Crystal, Symmetry, Case, Theory, Remark, Result
melt-quenched amorphous Ta0.67Ti0.33O2.33, -, -, ML-r2SCAN with HSE06's shift, a learned potential made the glass; this method failed a lab check, estimated optical gap E_opt from Tauc extrapolation 4.33 eV
TiPt3/BP (001) interface, -, -, ML-r²SCAN, -, interfacial energy 1.20 J/m^2
AgWO2(PO3), Pbcn, -, ML-HSE, -, high-frequency dielectric constant ε∞ 4.36
Lu2 Mo1 O6, I-42m, "(102) surface, from the bulk band edges", ML-HSE, -, VBM depth below vacuum 8.07 eV
As1 Cd1 Ga1 O1, R3m, -, ML-HSE06+D3, -, ΔEf -0.81 eV atom⁻¹
Ag1 Bi1 Pt1 S3, P212121, Tm interstitial defect, "an ML model of the study of a defect (r2SCAN+rVV10, against HSE06's band edges)", further charges may be stable, defect formation energy at mid-gap under the most favorable growth conditions 2.93 eV
crystalline Cr3VN4 on amorphous Al2O3, -, -, ML-r²SCAN, a learned potential made the glass, W_sep (unrelaxed) 1.30 J/m^2
bilayer Sb2TeSe2, -, -, ML-r2SCAN+rVV10, this method failed a lab check, separation energy per unit area 0.311 J/m^2
Bi2 Co1 O6 Sb1, P21/c, Sb on the Bi site, ML-r2SCAN with HSE06 band edges, further charges may be stable, (0/+) defect level above the top of the valence band 0.94 eV
Bi2 Mg4 Rb1 Sb1, P4/mmm, -, ML-r2SCAN+rVV10, -, conduction-band effective mass 0.31 m_e
AgGaTe2, Pna21, "(010) surface, from the bulk band edges", ML-r²SCAN, -, VBM depth below vacuum 5.08 eV
Ga4 Ni2 Sr1, Fddd, -, ML-r²SCAN, without LO-TO splitting, highest-frequency Γ mode without LO–TO splitting 261 cm-1
NbV3O10, P1, -, ML-r2SCAN+U+rVV10, -, ΔEf -2.43 eV atom⁻¹
Fe1 Gd17 Mg1 Mo10 O48, R-3c, -, ML-r2SCAN+U, -, bulk modulus B0 171 GPa
Cr1 O3 W1, R3, 300 K, ML-r2SCAN+U, -, isotopically pure κph 22.4 W m⁻¹ K⁻¹
ZrO2 (001) (baddeleyite structure) with a K (110) overlayer, -, -, ML-r2SCAN+rVV10, this method failed a lab check, interface separation energy 0.63 J/m^2
Ca1 Mg2 Pt3, P6/mmm, (10-10) surface, ML-r²SCAN, -, E_vac − EF 3.20 eV
Cr1 N3 Sr2, P-1, -, ML-r²SCAN, -, ΔEf -1.08 eV atom⁻¹
N6 Sc1 Ta5, C2/m, -, ML-r2SCAN+rVV10, -, estimated band gap Eg 0.00 eV
Ga1 Ge1 Ni2 O6, R3, -, ML-r²SCAN, -, ΔEf -1.55 eV atom⁻¹
Pt2Si3 (0001) (P63/mmc)/CaNb2O4 (010) (Pbcm) interface, -, -, ML-r2SCAN+rVV10 with HSE06 band edges, this method failed a lab check, n-type barrier height 2.05 eV
Al1 Be1 Na3 O8 Si2, P-4, -, ML-r²SCAN, -, effective mass of holes 7.9 m_e
Sr2GdBiO6, R-3m, at 300 K, ML-r²SCAN, -, isotopically pure κph 1.85 W m⁻¹ K⁻¹
Br5 Hg2 Rb1, P21/m, -, ML-G0W0 with spin-orbit coupling, -, estimated band gap Eg 3.71 eV
Cu2MgSiSe3S, Cm, Li on Mg's site, ML-r2SCAN with HSE06 band edges, further charges may be stable, (-/0) defect level above the top of the valence band 0.12 eV
Li2PtCu, F-43m, -, ML-r²SCAN, -, estimated band gap Eg 0.00 eV
Ag1 La1 O2, P21/m, (001) surface, ML-r²SCAN, -, VBM depth below vacuum 5.09 eV
In0.3125Ga0.6875As/GaP on InP(001), -, -, ML-HSE06 + SOC, this method failed a lab check, valence band lineup (first layer measured from the second layer) 0.11 eV
LaAlxLu1−xO3 (x = 0.75)/KTaxNb1−xO3 (x = 0.75) on a (001) SrTiO3 substrate, -, -, an ML model of a dielectric-dependent hybrid + SOC, this method failed a lab check, conduction band lineup (second layer measured from the first layer) -2.88 eV
LaTiTaO6, P312, -, "ML-HSE06, on the structure from r2SCAN", -, electronic contribution to the relative permittivity at the HSE06 level 4.26
a-Ni0.68P0.19B0.1Si0.03, -, -, ML-r²SCAN, a learned potential made the glass; the modulus is about 15% above a fully relaxed glass's, Young's modulus E 129 GPa
Cs1 Gd1 I6 Na2, C2, -, ML-r2SCAN+rVV10, -, effective mass of holes 2.42 m_e